ML estimates for possibly hypothetical materials:

With ML-r2SCAN+rVV10, we obtain for the hexagonal Cl1 F1 Gd1 (21-30) surface (P6_3mc, No. 186) an ionization energy of 3.32 eV. With ML-r2SCAN+rVV10, we obtain for AgBiP2Se6 (2L) (remark: this method failed a lab check) a work of separation of 0.262 J/m².